Rough figures, taken from calculations and perturbed at random

approximate r2SCAN predicts that tellurium migration by the vacancy mechanism in SiC [F-43m] (3C, on Si's site, paired with a vacancy of Si, charge 0) (remark: r2SCAN's barrier changed by +0.47 eV from the smaller supercell to the larger, so it may not be converged in the cell's size; The program warned of excitonic_instability at the lowest form or on the highest hop, so an electronic state may not be the lowest; At the highest saddle the closed shell isn't the lowest electronic state) has a migration energy (in all three dimensions) of 5.73 eV.
approximate HSE06 gives the N_O-Y_Ti pair in anatase TiO2 [I41/amd] (remark: N_O–Y_Ti(+6) may not be converged; N_O–Y_Ti(+4) has rearranged away from the named sites; N_O–Y_Ti(+4) may not be converged; the host may rearrange around N_O–Y_Ti(+4); the host may rearrange around N_O–Y_Ti(+6)) a transition level above valence band (+6/+4) of 1.16 eV.
approximate r2SCAN gives Br atom at an interstitial site in the +1 charge state in AlN (wurtzite) (remark: In r2SCAN another form that isn't compact lies up to 0.2 eV below the one that the barrier counts from) a migration barrier (in all three dimensions) of 1.46 eV.
approximate HSE06 predicts that a complex of one Nb atom in place of a host Hf atom and substitutional N on the O site at nearest-neighbour separation in monoclinic HfO2 has a stabilization energy of the pair in N_O(+2) + Nb_Hf(+1) → N_O–Nb_Hf(+3) of -0.59 eV.
approximate HSE06 gives a complex of a single O vacancy and the P-on-Si substitution at nearest-neighbour separation in alpha-quartz SiO2 an energy of the 0/-1 transition above the valence band top of 6.28 eV.